Machine-learning estimates, not calculations

{"compound": "wurtzite gallium(III) nitride", "system": "defect pair of Cl replacing N and a native N interstitial", "method": "surrogate HSE06", "remark": "shallow levels aren't counted", "transition level above valence band (+3/+1) [eV]": 0.26}
{"compound": "monoclinic hafnium dioxide", "system": "defect pair of Ag replacing Hf and La replacing Hf", "method": "ML-predicted HSE06", "remark": "shallow levels aren't counted", "transition level above valence band (-3/-4) [eV]": 2.39}
{"compound": "zinc blende Si0.5Ge0.5", "space_group": "F-43m", "system": "defect pair of As replacing Ge and C replacing Si, ordered alloy", "method": "ML-HSE06", "remark": "shallow levels aren't counted", "transition level above valence band (+1/0) [eV]": 0.71}